Surrogate-model predictions

When a Nb2Se3(10-1)/ZnSe(110) junction is calculated with surrogate r2SCAN+rVV10 (remark: this method failed a lab check: work of separation), the work of separation is 0.3 J/m².

We ran surrogate r2SCAN+rVV10 on a TaP(101)/MoN(11-20) junction and found that its work of separation is 3.4 J/m².

When a Ba3SnO(111)/NbAs(103) junction is calculated with surrogate r2SCAN+rVV10, the work of separation is 1.7 J/m².

When a Ni3B(010)/NbO(100) junction is calculated with surrogate r2SCAN+rVV10, the work of separation is 4.6 J/m².